# Predictions of a model fitted to DFT for known or invented materials

| compound | space group | functional | estimated band gap [eV] |
|---|---|---|---|
| Li2NOY | P3m1 | ML-DFT-HSE06 | 3.90 |
| ordered CaZr0.5Ti0.5SiO5 | P-1 | ML-DD-r²SCANH with spin-orbit coupling | 6.25 |
| chromium trihydride | R-3 | ML-DFT-HSE06 | 3.69 |
| barium orthosilicate | I4/mmm | ML-DD-r²SCANH | 5.78 |
| AgIn3Se5 | C222 | ML-DFT-HSE06 | 1.14 |
| GdNaO8S2 | P21/m | ML-G0W0 with spin-orbit coupling | 8.93 |
| B30S32SbTe | Ama2 | ML-DFT-HSE06 | 1.01 |
| Ag3Al2GaMnSiTe8 | P2 | ML-DFT-HSE06 | 1.56 |
| AsCuPSn | R3m | ML-DFT-HSE06 | 0.00 |
| ordered Cd0.25Zn0.75O | P4122 | ML-DFT-HSE06 | 1.91 |
| Li2Fe2Ru2O9 | Pbcn | ML-DFT-HSE06 | 2.13 |
| BaMnSe4Si | P21/m | ML-DFT-HSE06 | 2.70 |